# ML estimates for possibly hypothetical materials (not calculations)

Calculations on barium interstitial migration in barium tungstate (BaWO4) in I41/a, tetragonal (ion charge: 2, path: the easiest) with ML-HSE06 on a learned potential's paths yield a migration barrier of 0.2 eV.
With ML-r2SCAN on a learned potential's paths, we obtain for iron vacancy diffusion in IrFe7 in P-6m2, hexagonal (path: the easiest) a migration barrier of 0.7 eV.
Calculations on thallium vacancy diffusion in Tl3TaTeSe3 in R3m, rhombohedral (ion charge: 1, path: the easiest) with ML-r2SCAN on a learned potential's paths yield a migration barrier of 0.3 eV.
Calculations on cadmium vacancy diffusion in HgCd7Te8 in F-43m, cubic (ion charge: 2, path: the easiest) with ML-HSE06 on a learned potential's paths yield a migration barrier of 1.1 eV.
With ML-r2SCAN+rVV10 on a learned potential's paths, we obtain for nickel vacancy diffusion in NiHfF7 in I-4m2, tetragonal (ion charge: 2, path: the easiest) a migration barrier of 1.9 eV.
Calculations on calcium interstitial migration in BaCaTe2 in C2/m, monoclinic (ion charge: 3, path: the easiest) with ML-r2SCAN+rVV10 on a learned potential's paths yield a migration barrier of 0.9 eV.
With ML-r2SCAN on a learned potential's paths, we obtain for Se migration by the vacancy mechanism in Ti3Se4 in P4/mmm (path: the easiest) a migration barrier of 1.5 eV.
Calculations on Si migration by the interstitial mechanism in Co2MoSi in P4/mmm (path: the easiest) with ML-r2SCAN on a learned potential's paths yield a migration barrier of 1.1 eV.
With ML-r2SCAN on a learned potential's paths, we obtain for cadmium interstitial migration in Cd2AuGaS4 in I-42m, tetragonal (ion charge: 1, path: the easiest) a migration barrier of 0.4 eV.
Calculations on cobalt vacancy diffusion in Ti4Co5Zn in P1, triclinic (path: the easiest) with ML-r2SCAN on a learned potential's paths yield a migration barrier of 1.5 eV.
With ML-r2SCAN+U on a learned potential's paths, we obtain for F migration by the interstitial mechanism in Na5MnOF5 in R3m (charge: -1, path: the easiest) a migration barrier of 0.3 eV.
Calculations on N migration by the vacancy mechanism in GaAlN2 in Pmc21 (charge: -3, path: the easiest) with ML-HSE06 on a learned potential's paths yield a migration barrier of 2.8 eV.
Calculations on strontium interstitial migration in Sr2Nb2Mg in C2/c, monoclinic (path: the easiest) with ML-r2SCAN on a learned potential's paths yield a migration barrier of 0.2 eV.
With ML-r2SCAN on a learned potential's paths, we obtain for copper interstitial migration in MgCuSiAuS4 in Pmn21, orthorhombic (ion charge: 1, path: the easiest) a migration barrier of 0.2 eV.
With ML-r2SCAN on a learned potential's paths, we obtain for Sn migration by the vacancy mechanism in LaPdSn2 in Cmcm (path: the easiest) a migration barrier of 0.7 eV.
Calculations on O migration by the vacancy mechanism in SrCaO2 in Cmcm (charge: -2, path: the easiest) with ML-r2SCAN on a learned potential's paths yield a migration barrier of 1.2 eV.
Calculations on bismuth interstitial migration in BiZr3Te2 in P-62m, hexagonal (path: the easiest) with ML-r2SCAN+rVV10 on a learned potential's paths yield a migration barrier of 0.8 eV.
Calculations on Ni migration by the vacancy mechanism in Ni5Sb4 in P21 (path: the easiest) with ML-r2SCAN on a learned potential's paths yield a migration barrier of 1.4 eV.
Calculations on chromium vacancy diffusion in calcite-type chromium borate (ion charge: 3, path: the easiest) with ML-r2SCAN on a learned potential's paths yield a migration barrier of 3.7 eV.
Calculations on Ba migration by the interstitial mechanism in Ba2IrNbS6 in C2/m (charge: 2, path: the easiest) with ML-r2SCAN on a learned potential's paths yield a migration barrier of 1.0 eV.
Calculations on gallium vacancy diffusion in Ho4GaSbS9 in Aea2, orthorhombic (ion charge: 1, path: the easiest) with ML-HSE06 on a learned potential's paths yield a migration barrier of 1.6 eV.
Calculations on Al migration by the interstitial mechanism in Co4Al5Si in C2/m (path: the easiest) with ML-r2SCAN on a learned potential's paths yield a migration barrier of 0.8 eV.
With ML-HSE06 on a learned potential's paths, we obtain for calcium vacancy diffusion in Ca2Cu3O5 in Cmmm, orthorhombic (ion charge: 2, path: the easiest) a migration barrier of 1.8 eV.
With ML-r2SCAN on a learned potential's paths, we obtain for scandium interstitial migration in ScAl in Pnma, orthorhombic (path: the easiest) a migration barrier of 0.5 eV.